In contrast, Si0.98Ge0.02C has an ML-estimated elastic constant C44 of 170 GPa.

In contrast, TeF2 has an ML-estimated elastic constant C44 of 14 GPa.